Estimates for ideal, clean interfaces

## monoclinic bismuth vanadate (010)/rhombohedral ZnPdF6(01-12)
ML-predicted r2SCAN+rVV10 results
interface separation energy: 0.97 J/m²

## tetragonal tantalum tetratelluride (110)/rhombohedral aluminum fluoride (10-14)
ML-predicted r2SCAN+rVV10 results
remark: this method failed a lab check: work of separation
interface separation energy: 0.44 J/m²

## CsCl-type HoHg(111)/cubic MgAg(110)
ML-predicted r2SCAN+rVV10 results
interface separation energy: 1.89 J/m²

## tetragonal bismuth oxytelluride (101)/tetragonal lutetium orthovanadate (100)
ML-predicted r2SCAN+rVV10 results
interface separation energy: 0.45 J/m²

## P63/mmc Tc(0001) on Pnnm Zr2Se(010)
ML-predicted r2SCAN+rVV10 results
interface separation energy: 3.61 J/m²

## Cmcm TiSi2(010) on P42/mnm Bi2MgO6(100)
ML-predicted r2SCAN+rVV10 results
remark: this method failed a lab check: work of separation
interface separation energy: 4.61 J/m²

## orthorhombic calcium zirconate (100)/antifluorite potassium telluride (110)
ML-predicted r2SCAN+rVV10 results
interface separation energy: 0.83 J/m²

## half-Heusler LiAlSi(110)/cubic cadmium sulfide (110)
ML-predicted r2SCAN+rVV10 results
interface separation energy: 1.66 J/m²

## hexagonal magnesium(10-10)/rhombohedral potassium lanthanum sulfide (10-14)
ML-predicted r2SCAN+rVV10 results
remark: this method failed a lab check: work of separation
interface separation energy: 0.47 J/m²

## orthorhombic potassium niobate (100)/antifluorite potassium telluride (110)
ML-predicted r2SCAN+rVV10 results
interface separation energy: 0.23 J/m²

## CsCl-type NdCd(110)/monoclinic Ni3Sn4(001)
ML-predicted r2SCAN+rVV10 results
interface separation energy: 2.14 J/m²

## gallium(010) on MnP-structured platinum silicide (011)
ML-predicted r2SCAN+rVV10 results
remark: this method has passed no lab check, and failed one on pairs that react
work of interfacial separation per unit area: 2.09 J/m²

## AuCu3-type TmIn3(110)/monazite neodymium phosphate (001)
ML-predicted r2SCAN+rVV10 results
remark: this method failed a lab check: work of separation
interface separation energy: 1.33 J/m²

## tetragonal Ta2Ni(211)/cubic lanthanum hexaboride (111)
ML-predicted r2SCAN+rVV10 results
interface separation energy: 3.53 J/m²

## aluminum(111) on aluminium diboride-structured scandium diboride (10−11)
ML-predicted r2SCAN+rVV10 results
remark: this method has passed no lab check, and failed one on pairs that react
work of interfacial separation per unit area: 2.32 J/m²

## cubic lead sulfide (111)/rhombohedral RbDyS2(0001)
ML-predicted r2SCAN+rVV10 results
interface separation energy: 0.84 J/m²

## cubic trivanadium silicide (100)/monoclinic Pd7Se2(10-1)
ML-predicted r2SCAN+rVV10 results
interface separation energy: 4.15 J/m²

## monoclinic niobium diarsenide (20-1)/cubic iron(110)
ML-predicted r2SCAN+rVV10 results
interface separation energy: 3.39 J/m²

## orthorhombic Y4C5(100)/tetragonal CoPt(101)
ML-predicted r2SCAN+rVV10 results
interface separation energy: 2.2 J/m²

## CsCl-type NdCd(100)/C15 ScNi2(100)
ML-predicted r2SCAN+rVV10 results
interface separation energy: 2.98 J/m²

## cubic scandium antimonide (100)/δ-NbN(100)
ML-predicted r2SCAN+rVV10 results
interface separation energy: 1.21 J/m²

## yttrium(0001) on germanium dioxide (0001) (quartz type)
ML-predicted r2SCAN+rVV10 results
remark: this method failed a lab check: a work of adhesion's change between two substrates
work of interfacial separation per unit area: 3.21 J/m²

## Cmcm ScSi(010) on I-42d AgInSe2(101)
ML-predicted r2SCAN+rVV10 results
remark: this method failed a lab check: work of separation
interface separation energy: 1.43 J/m²

## Pm-3m Fe4N(111) on Pnma BaI2(001)
ML-predicted r2SCAN+rVV10 results
remark: this method failed a lab check: work of separation
interface separation energy: 0.82 J/m²